Crystal	Symmetry	Theory	Result
monoclinic Nb4NiSeO10	No. 14	ML-r²SCAN+U and HSE06	high-frequency dielectric constant 5.93
hexagonal BaPd4Ga6	No. 187	ML-r²SCAN	plasma frequency ω_p 5.02 eV
tetragonal Rb2CaH4	No. 139	ML-r²SCAN	electron effective mass m* 0.74 m0
V4AuGeN2	P-6m2	ML-r²SCAN	G 85 GPa